Estimated by a model fitted to DFT

| compound | space group | case | method | remark | result |
|---|---|---|---|---|---|
| diamond cubic Si | Fd-3m | O on the Si sublattice next to the In_Si substitutional defect | surrogate HSE06 | - | charge-conserving binding energy for In_Si(-1) + O_Si(+2) → In_Si–O_Si(+1) 2.22 eV |
| polar orthorhombic HfO2 | Pca21 | Sc at a Hf site paired with W substituting for Hf | ML-predicted HSE06 | shallow levels aren't counted | thermodynamic charge transition level (+2/+1) from the valence band 0.42 eV |
| rutile SnO2 | - | Nb on Sn's site next to interstitial Cr | surrogate HSE06 | shallow levels aren't counted | transition level for +4/+3 relative to the VBM 1.06 eV |
| HfZrO4 | Pc | nearest-neighbor pair of Se replacing an O atom and F at an O site, an ordered alloy | ML-HSE06 | shallow levels aren't counted | ε(+1/-1) referenced to the valence band edge 5.09 eV |
| wurtzite AlN | - | Mn on Al's site next to O on N's site | surrogate HSE06 | shallow levels aren't counted | transition level for +2/+1 relative to the VBM 0.51 eV |
| wurtzite GaN | P63mc | Zr on the Ga site next to an extra, interstitial Fe atom | surrogate HSE06 | shallow levels aren't counted | position of the +2/+1 level above the VBM 2.03 eV |
| bixbyite In2O3 | Ia-3 | nearest-neighbor pair of I at an O site and Ge on the In site | estimated HSE06 | shallow levels aren't counted | transition level below conduction band (+4/+2) 2.32 eV |
| α-Al2O3 | - | nearest-neighbor pair of Fe substituting for Al and Ca at an Al site | ML-HSE06 | - | binding energy of the complex formed via Ca_Al(-1) + Fe_Al(+1) → Ca_Al–Fe_Al(0) 0.89 eV |